## SnSiSe3 (P21/c), at 300 K
ML-r2SCAN+rVV10 results
lattice contribution to thermal conductivity in the isotopically pure limit: 0.73 W/(m·K)

## a-Mg42.6P4.2O53.2
ML-r2SCAN+rVV10 results
remark: a learned potential made the glass
ρ: 2.94 g/cm³

## ZrC(100)/1L-PdSe2 junction
ML-r2SCAN+rVV10 results
rigid work of separation: 1.30 J/m^2

## HfTe2O8 (P213), point defect Te_Hf
ML-r2SCAN with HSE06 band edges results
remark: further charges may be stable
(0/+1) level relative to the valence band maximum: 1.87 eV

## junction between GaSb0.4375P0.5625 and In0.125Al0.875As0.6875P0.3125, strained to GaAs (001)
ML-HSE06 + spin-orbit coupling results
remark: this method failed a lab check
band offset CBM(In0.125Al0.875As0.6875P0.3125) − CBM(GaP0.5625Sb0.4375): -0.32 eV

## ThLi2P2 (P-3m1)
ML-DFT (r2SCAN) results
remark: without LO-TO splitting
highest phonon wavenumber at q = 0 (without LO–TO splitting): 387 1/cm

## Hg2V9B16 (P-31m)
ML-DFT (r2SCAN) results
B0: 196 GPa

## barium zirconium sulfide (R-3)
ML-DFT (r2SCAN) results
high-frequency dielectric constant ε∞ (r2SCAN): 6.16

## junction between Cd0.1875Zn0.8125Te and ZnTe, strained to CdSe (110)
ML-HSE06 + spin-orbit coupling results
remark: this method failed a lab check
band offset CBM(ZnTe) − CBM(Zn0.8125Cd0.1875Te): 0.14 eV

## ZrSn2O6 (P-31m), interstitial H
an ML model of the study of a defect (r2SCAN, against HSE06's band edges, with one trapped carrier's self-interaction removed) results
remark: further charges may be stable
energy of formation of the defect with the Fermi energy at the gap centre, in the growth limit that favours it: -0.08 eV

## amorphous Hf39Al31P30 oxide
ML-r2SCAN+rVV10 results
remark: a learned potential made the glass
ρ: 5.25 g/cm³

## P-31m BaSb2O6(11-20)/Pm-3m TiRe(111) stack, coincidence cell 2
ML-r2SCAN+rVV10 results
remark: this method failed a lab check
work of separation W_sep: 3.95 J/m^2